# Learned estimates of DFT results for possibly hypothetical materials (not simulated directly)

ML-r²SCAN run on Fe6Ga2Hf3Si2V3 (space group P-62m) finished: ωp = 1.53 eV